| Formula | Space group | Case | Method | Remark | Result |
|---|---|---|---|---|---|
| (116) CaCN₂ surface | I-4m2, no. 119 | - | ML-r2SCAN+rVV10 | - | surface formation energy 0.74 J/m^2 |
| AlY₃O₆ | Cmc2₁, no. 36 | substitutional N on the O site (N_{O}) | ML-HSE | further charges may be stable | ε(0/−) − E_v 2.20 eV |